Within ML-HSE06 with spin–orbit coupling, Al0.0625Ga0.9375As0.1875Sb0.8125/In0.625Ga0.375As0.4375Sb0.5625 on InP(110) (remark: this method failed a lab check) is found to have a valence band lineup (Al₀.₀₆₂₅Ga₀.₉₃₇₅As₀.₁₈₇₅Sb₀.₈₁₂₅ measured from In₀.₆₂₅Ga₀.₃₇₅As₀.₄₃₇₅Sb₀.₅₆₂₅) of -0.03 eV.

tin monoxide (001) (P4/nmm)/silver aluminate (101̄0) (P6₃/mmc) was studied in ML-r²SCAN+rVV10 with HSE06 band edges, where its valence band lineup (SnO measured from AgAlO₂) equals 1.83 eV.

Within ML-HSE06, KZnCd₂AsS₅ (space group R3̄, rhombohedral) is found to have a high-frequency dielectric constant of 5.07.

Within ML-r²SCAN+U, Fe₃Mo₂O₉ (space group P2₁, monoclinic) is found to have a shear modulus G of 49.0 GPa.

Within ML-r²SCAN+rVV10 with HSE06 band edges, InGaO₃(112̄0) (P6₃/mmc)/strontium carbonate (001) (Pnma) is found to have a valence band lineup (InGaO₃ measured from SrCO₃) of 0.57 eV.

Zn(0001) on KCl(110) (rock salt structure) was studied in ML-r²SCAN+rVV10 with HSE06 band edges, where its electron injection barrier equals 2.80 eV.

Within ML-r2SCAN, a neutral O vacancy in Ba₃O₂(O₂) (space group I4/mmm, tetragonal) (oxygen-rich environment) is found to have a formation energy of 1.03 eV.

A neutral Na vacancy in Na4P4O12·4H2O (space group P-1) (Na-rich) was studied in ML-r2SCAN, where its formation energy equals 5.79 eV.

Vacancy-mediated Ba self-diffusion in barium molybdate (space group I4₁/a, tetragonal) (ion charge: 2, path: the easiest) was studied in ML-HSE06 on a learned potential's paths, where its activation energy for migration equals 1.55 eV.

Within ML-r²SCAN+rVV10, Cs4Ga3Te8Ru2Cl21 (space group P21) is found to have a predicted VBM–CBM gap of 1.39 eV.

Nd₂PdPb (space group Pm, monoclinic) was studied in ML-r2SCAN, where its plasma frequency ωp equals 2.05 eV.

Within ML-r²SCAN with HSE06 band edges, HfSi on ZnO(000-1) (remark: this method failed a lab check) is found to have an electron injection barrier of 0.12 eV.